ML-r²SCAN+rVV10 with HSE06 band edges gives LaP (100) grown on Al5C3N (0001) a valence band offset of LaP with respect to Al5C3N of 0.9 eV. ML-r²SCAN+rVV10 with HSE06 band edges predicts that TeO2 (101) grown on NaI (100) has a valence band offset of TeO2 with respect to NaI of -1.3 eV. ML-r²SCAN+rVV10 with HSE06 band edges gives MgB4 (100) grown on InBO3 (10-14) a valence band offset of MgB4 with respect to InBO3 of 4.6 eV. ML-r²SCAN+rVV10 with HSE06 band edges predicts that MoO3 (100) grown on InAs (100) has a valence band offset of MoO3 with respect to InAs of -2.7 eV. ML-r²SCAN+rVV10 with HSE06 band edges gives BaSnO3 (100) grown on rhombohedral Al2O3 (0001) a valence band offset of BaSnO3 with respect to Al2O3 of 0.6 eV. ML-r²SCAN+rVV10 with HSE06 band edges predicts that Y2Ti2O7 (110) grown on CuAlS2 (110), fit 2 has a valence band offset of Y2Ti2O7 with respect to CuAlS2 of -2.5 eV. ML-r²SCAN+rVV10 with HSE06 band edges predicts that TiPtSn (110) grown on ZnAl2S4 (110) has a valence band offset of TiPtSn with respect to ZnAl2S4 of 1.9 eV. ML-r²SCAN+rVV10 with HSE06 band edges predicts that Pmn21 Cu2MgSiSe4(010) on Pnma NaMgF3(010) has a valence band offset of Cu2MgSiSe4 with respect to NaMgF3 of 4.6 eV. ML-r²SCAN+rVV10 with HSE06 band edges predicts that LaVO4 (011) grown on Sr2NI (0001), fit 2 has a valence band offset of LaVO4 with respect to Sr2NI of -2.3 eV. ML-r²SCAN+rVV10 with HSE06 band edges predicts that Pmc21 ScAlN2(100) [wurtzite (11-20)] on Imma Zn2SnO4(001) [spinel (100)] has a valence band offset of ScAlN2 with respect to Zn2SnO4 of 1.4 eV. ML-r²SCAN+rVV10 with HSE06 band edges predicts that R-3m CdCN2(11-20) on Amm2 BaTiO3(010) has a valence band offset of CdCN2 with respect to BaTiO3 of 1.3 eV. ML-r²SCAN+rVV10 with HSE06 band edges gives K2SiF6 (110) grown on Ba2PbO4 (110) a valence band offset of K2SiF6 with respect to Ba2PbO4 of -4.2 eV. ML-r²SCAN+rVV10 with HSE06 band edges gives Fm-3m Na2Te(110) on Pm-3m BaSnO3(100), fit 2 a valence band offset of Na2Te with respect to BaSnO3 of 2.1 eV. ML-r²SCAN+rVV10 with HSE06 band edges predicts that P63mc GaN(10-10) on Pnma LaGaO3(101) has a valence band offset of GaN with respect to LaGaO3 of 1.6 eV. ML-r²SCAN+rVV10 with HSE06 band edges predicts that KErTe2 (10-14) grown on Ge (110) (remark: 4f levels left out) has a valence band offset of KErTe2 with respect to Ge of -0.9 eV. ML-r²SCAN+rVV10 with HSE06 band edges predicts that Cd2GeAs4 (001) grown on WSe2 (0001) has a valence band offset of Cd2GeAs4 with respect to WSe2 of 0.4 eV. ML-r²SCAN+rVV10 with HSE06 band edges gives Pb2ZrTiO6 (110) [perovskite (100)] grown on Mg2Sn (110) a valence band offset of Pb2ZrTiO6 with respect to Mg2Sn of -3.4 eV. ML-r²SCAN+rVV10 with HSE06 band edges gives BeO (10-10) grown on SrMg2As2 (0001) a valence band offset of BeO with respect to SrMg2As2 of -4.6 eV. ML-r²SCAN+rVV10 with HSE06 band edges gives F-43m CdSe(110) on I41/a BaMoO4(001) a valence band offset of CdSe with respect to BaMoO4 of 2.6 eV. ML-r²SCAN+rVV10 with HSE06 band edges predicts that NaErS2 (10-14) grown on MnTe (10-10), fit 2 (remark: 4f levels left out) has a valence band offset of NaErS2 with respect to MnTe of -0.6 eV. ML-r²SCAN+rVV10 with HSE06 band edges predicts that MgTiO3 (01-12) grown on BeSe (110) has a valence band offset of MgTiO3 with respect to BeSe of -3.2 eV. ML-r²SCAN+rVV10 with HSE06 band edges predicts that Bi2Se3 (0001) grown on HfS2 (0001) has a valence band offset of Bi2Se3 with respect to HfS2 of 0.9 eV. ML-r²SCAN+rVV10 with HSE06 band edges gives rhombohedral Al2O3 (01-12) grown on LuN (100) a valence band offset of Al2O3 with respect to LuN of -3.3 eV. ML-r²SCAN+rVV10 with HSE06 band edges gives BaGeO3 (001) grown on KZnF3 (100) a valence band offset of BaGeO3 with respect to KZnF3 of 0.6 eV.